## MgWTe3O12 (P2)
ML-HSE results
estimated energy band gap: 2.68 eV

## rhombohedral RbBe2BO3Cl2 (R-3c), neutral v_Cl, μ_Cl at the Cl-rich limit
ML-r²SCAN results
formation energy E_f: 5.31 eV

## I41/a SrMoO4(001) on F-43m ZnSe(110)
ML-r2SCAN+rVV10 with HSE06 band edges results
band offset VBM(film) − VBM(substrate): -2.96 eV

## amorphous germanium-arsenic-selenium (8 at.% Ge, 15 at.% As and 77 at.% Se)
ML-r2SCAN+rVV10 results
remark: a learned potential made the glass
formation energy relative to the pure elements: -0.03 eV per atom